Learned estimates of DFT results (not first-principles results):

We ran ML-HSE06+SOC on an In₀.₄₃₇₅Ga₀.₅₆₂₅P/In₀.₈₁₂₅Ga₀.₁₈₇₅P heterostructure, coherently strained to (001)-oriented GaAs (remark: this method failed a lab check) and found that its hole barrier from the first layer into the second is -0.1 eV. When an Al₀.₅Ga₀.₅N/In₀.₀₆₂₅Al₀.₁₈₇₅Ga₀.₇₅N heterostructure, coherently strained to (0001)-oriented In₀.₂₅Ga₀.₇₅N is calculated with ML-HSE06+SOC (remark: this method failed a lab check), the hole barrier from the first layer into the second is -0.1 eV. We ran ML-HSE06+SOC on a GaAs₀.₄₃₇₅P₀.₅₆₂₅/GaAs heterostructure, coherently strained to (001)-oriented InP (remark: this method failed a lab check) and found that its hole barrier from the first layer into the second is -0.1 eV. We ran ML-HSE06+SOC on an In₀.₅Ga₀.₅As₀.₇₅Sb₀.₂₅/InAs heterostructure, coherently strained to (001)-oriented In₀.₆₈₇₅Al₀.₃₁₂₅Sb (remark: this method failed a lab check) and found that its hole barrier from the first layer into the second is 0.3 eV. We ran ML-HSE06+SOC on Si0.90625Ge0.09375/Si0.875Sn0.125 on Si0.5Ge0.5(001) (remark: this method failed a lab check) and found that its hole barrier from the first layer into the second is -0.2 eV. When an In₀.₁₂₅Ga₀.₈₇₅As₀.₆₈₇₅P₀.₃₁₂₅/In₀.₆₈₇₅Ga₀.₃₁₂₅As₀.₅P₀.₅ heterostructure, coherently strained to (001)-oriented GaAs is calculated with ML-HSE06+SOC (remark: this method failed a lab check), the hole barrier from the first layer into the second is -0.1 eV. When an Al₀.₈₇₅Ga₀.₁₂₅As/In₀.₄₃₇₅Ga₀.₅₆₂₅As₀.₆₈₇₅P₀.₃₁₂₅ heterostructure, coherently strained to (110)-oriented AlP₀.₅Sb₀.₅ is calculated with ML-HSE06+SOC (remark: this method failed a lab check), the hole barrier from the first layer into the second is -0.3 eV. We ran ML-HSE06+SOC on an In₀.₁₂₅Ga₀.₈₇₅N/AlN heterostructure, coherently strained to (101̄0)-oriented AlN (remark: this method failed a lab check) and found that its hole barrier from the first layer into the second is 1.1 eV. We ran ML-HSE06+SOC on a GaP/In₀.₁₈₇₅Al₀.₁₈₇₅Ga₀.₆₂₅P heterostructure, coherently strained to (001)-oriented In₀.₁₂₅Ga₀.₈₇₅As (remark: this method failed a lab check) and found that its hole barrier from the first layer into the second is 0.2 eV. We ran ML-HSE06+SOC on an In₀.₃₇₅Al₀.₆₂₅As₀.₅₆₂₅Sb₀.₄₃₇₅/InAs₀.₁₂₅Sb₀.₈₇₅ heterostructure, coherently strained to (001)-oriented GaSb (remark: this method failed a lab check) and found that its hole barrier from the first layer into the second is -0.7 eV. We ran ML-HSE06+SOC on an In₀.₅Ga₀.₅As₀.₇₅Sb₀.₂₅/InAs heterostructure, coherently strained to (001)-oriented GaSb (remark: this method failed a lab check) and found that its hole barrier from the first layer into the second is 0.3 eV. When an In₀.₃₁₂₅Al₀.₆₂₅Ga₀.₀₆₂₅As/InP heterostructure, coherently strained to (001)-oriented AlAs₀.₆₈₇₅Sb₀.₃₁₂₅ is calculated with ML-HSE06+SOC (remark: this method failed a lab check), the hole barrier from the first layer into the second is 0.1 eV.